- Sr3Mg2Hf4 (space group C2/m): ML-r²SCAN energy of the lowest-lying plasmon 11 eV
- Gd2PdO4 (space group I4cm): ML-r²SCAN imaginary part of the dielectric constant due to interband transitions at 5 eV 3.3
- Sr4SnSe5 (space group I4): ML-r2SCAN+rVV10 and r2SCAN maximum longitudinal piezoelectric strain coefficient 3 pC/N
- Cs8Ru3AuCl23 (space group Ibam): ML-HSE06 estimated smallest direct gap 1.4 eV
- YMg3As3 (space group R-3): ML-r2SCAN+rVV10 estimated V(dE_g/dV) 1.3 eV
- Mn2TaSe4 (space group P-1): ML-r²SCAN DOS(EF) 0.08 per eV per atom
- LiNdO2 (space group P21/c): ML-r²SCAN Fröhlich coupling constant α for electrons 3.5
- La4OIr5 (space group P4/mmm): ML-r²SCAN Pugh's ductility index (B/G) 3.7
- Hf2SnN (space group R3m), neutral vacant nitrogen site: ML-r²SCAN vacancy-induced change in total magnetic moment 0.00 μB
- Nb3NiAl3Si2 (space group P-62m): ML-r²SCAN localized surface plasmon resonance quality factor −ε1/ε2 at 633 nm 0.0
- AlRh3Si7 (space group R-3c): ML-r²SCAN reflectivity at 650 nm 48 %
- CaMn2F6 (space group P42/mnm): ML-r2SCAN+U shifted to the HSE06 gap n(589 nm) 1.5